Sc₂Ta₃InO₁₂ in P2/c, native Sc interstitial (Scᵢ) by ML-HSE06 (remark: further charges may be stable) → (0/-1) charge transition level above the VBM 4.91 eV
AgVO₃ in C2/c, interchange of one Ag atom and one O atom, charge: 0 by ML-r2SCAN → formation energy of a close antisite pair 3.26 eV
amorphous Sb₅₇Si₁₀Te₃₃ by ML-r²SCAN with HSE06's shift (remark: a learned potential made the glass; this method failed a lab check) → estimated optical band gap (Tauc) 0.38 eV
Ho₂Cd₁₂Te₄S₁₁ in P2 by ML-r²SCAN+rVV10 → average linear thermal expansion coefficient at 300 K 3.9 ppm/K
ZnH4As2O8 in Fdd2 by ML-PBE0 → formation energy from the elements -1.21 eV/atom
Ba₀.₅Sr₀.₅ZrO₃/YLuO₃, strained to SrGeO₃ (001) by an ML model of a dielectric-dependent hybrid with spin–orbit coupling (remark: this method failed a lab check) → valence band offset of Ba₀.₅Sr₀.₅ZrO₃ with respect to YLuO₃ -0.88 eV
amorphous Ge₅₀Ga₁₅Te₃₅ by ML-r²SCAN with HSE06's shift (remark: a learned potential made the glass; this method failed a lab check) → estimated optical band gap (Tauc) 0.53 eV
SrY₂PdO₅ in Cmc2₁ by ML-r2SCAN → estimated bandgap 1.47 eV